This document contains no calculations or measurements, only machine-learned estimates of what each named method would give. Some random noise has been added.

With the ML-predicted r²SCAN functional, the relaxed separation energy per unit area for the Re(0001)-on-YVO4(100) (zircon type) interface carrying an amount of Zr equivalent to 0.50 ML (remark: not checked against measurements) works out to about 2.1 J m⁻².
The film-substrate work of separation (including relaxation, with the impurity remaining on the surface where it is more stable) that ML-predicted r²SCAN+rVV10 assigns to Ag(111) on N-ended Ta2N(11-21) (ε-Fe2N type) with N at an areal density of 3.9 nm^-2 trapped beneath the film (remark: this method has passed no lab check, and failed one on pairs that react) is 1.32 J m⁻².
Going by ML-predicted r²SCAN, the relaxed separation energy per unit area for Os(0001)/B-ended ScB2(0001) (aluminium diboride type) with 1.2e15 F atoms per square centimetre between film and substrate (remark: not checked against measurements) should be about 0.5 J m⁻².
Question: For Nb(110) in contact with Ru-ended RuSi(111) (caesium chloride type) across an interface containing B at an areal density of 4.3 nm^-2 (remark: not checked against measurements), what is the impurity-modified work of separation in ML-predicted r²SCAN? Answer: 4.4 J m⁻².
Our ML-predicted r²SCAN+rVV10 estimate of the separation energy per unit area (after relaxation, impurity kept on the side that minimizes the energy) for the Ga(010)/Y2O3(110) (bixbyite type) stack with H at 13.9 atoms per nm² between the layers (remark: this method failed a lab check: a work of adhesion's change between two substrates) is about 1.05 J m⁻².
The value we adopt for the ML-predicted r²SCAN+rVV10 work of separation (relaxed, with the impurity staying on whichever surface gives the lower energy) of an overlayer of La(001) on Nb2C(01-11) (anti-CdI2 type) with 6.6e14 atoms/cm² of F at the buried interface (remark: this method has passed no lab check, and failed one on pairs that react) is 2.2 J m⁻².
For the work of separation (relaxed, with the impurity staying on whichever surface gives the lower energy) of NiAl(110) in contact with WB(110) (α-MoB type) across an interface containing C impurities at 1.3e15 cm⁻² (remark: this method has passed no lab check, and failed one on pairs that react), ML-predicted r²SCAN+rVV10 yields 2.58 J m⁻².
